Estimates, from a fitted model

For each compound: ML-estimated Debye characteristic temperature [K]; ML-estimated heat of formation [eV/atom]; ML-estimated heat conductivity [W/(m K)]; ML-estimated bulk modulus [GPa]
Cs3LuP2O8 is 281 -2.91 1.33 48.4
MgMnGe0.8Si0.2 is 371 -0.30 2.90 69
FeSiTe3 is 187 -0.23 1.88 32.5
Nb0.561W0.0366Mo0.3294Co2.073 is 440 -0.12 16.6 238
SrAl0.94Ga0.06Ge is 256 -0.55 11.4 49.6
GaCoSeO is 261 -1.03 5.4 58
Ge3Bi4Pt3Se18 is 180 -0.35 1.20 37.5
R-3 W4I2Te8 is 127 -0.17 1.70 29.1
Na2AlAu is 208 -0.27 57 38.5
Co3Pr4Si16 is 479 -0.55 16.4 109
Na0.88Nb3O0.5N3.5 is 482 -1.27 12.5 223
BeSnSbP is 333 -0.15 7.7 66
Mg6Pt16Ge7 is 250 -0.66 10.6 167
V0.88Ta0.12 is 337 -0.06 21.9 163
Si(CoSn)6 is 372 -0.17 11.8 139
LuNi6Ge6 is 389 -0.43 15.9 151
LaRu2Cd2 is 196 -0.12 14.6 97
K2Tl2Co3P2O10 is 296 -1.90 1.49 51
CaMg2P2 is 470 -1.12 6.7 58
Cu4PdYb is 288 -0.31 61 123
Nb0.13Mo0.87 is 441 -0.07 114 252
NbAu2Sn is 153 -0.19 19.5 138
SrCo2H6 is 441 -0.28 6.6 59
Nb7Fe3Ni8 is 410 -0.24 8.7 217
Cs3FeCl5 is 150 -1.95 0.72 15.9
Ca2ReSnO6 is 487 -2.48 3.08 165
Ca3Eu2Sn3Fe2As10 is 240 -0.74 1.18 54
K3SbZn2O6 is 377 -1.85 1.89 79
Ti3Si2Ge is 589 -0.75 10.9 142
Al2Te is 266 -0.29 22.8 41.1
K2Mg5P4 is 399 -0.83 3.97 39.7
Zn7GeP6 is 367 -0.34 3.44 76